Surrogate-model predictions

Fm-3m ScS(100) on P-6m2 WC(10-11) | ML-estimated r2SCAN+rVV10 | interfacial work of separation: 3 J/m^2